Predictions of a model fitted to DFT for possibly hypothetical materials.

[ML-DFT (r2SCAN)] BaAu2Al2 intermetallic (space group P4/nmm, tetragonal): cohesive energy E_c = 3.84 eV atom⁻¹
[ML-DFT (r2SCAN)] tantalum manganese cobalt silicide (TaMnCo4Si2) (space group P4/mmm, tetragonal): cohesive energy E_c = 5.43 eV atom⁻¹
[ML-DFT (r2SCAN)] C2NV4Zn (space group P-6m2, hexagonal): cohesive energy E_c = 5.70 eV atom⁻¹
[ML-DFT (r2SCAN)] Be7Ni8Al14Sn2O40 (space group Pm): cohesive energy E_c = 5.94 eV atom⁻¹
[ML-DFT (r2SCAN)] Ba2BrO3Tl (space group P4/nmm, tetragonal): cohesive energy E_c = 4.43 eV atom⁻¹
[ML-DFT (r2SCAN)] NbMo2Ni (space group P4/mmm): cohesive energy E_c = 5.61 eV atom⁻¹
[ML-DFT (r2SCAN)] thorium zirconium nitride (ThZr2N4) (space group C2/m, monoclinic): cohesive energy E_c = 7.02 eV atom⁻¹
[ML-DFT (r2SCAN)] Bi3Zn intermetallic (space group P4mm, tetragonal): cohesive energy E_c = 1.98 eV atom⁻¹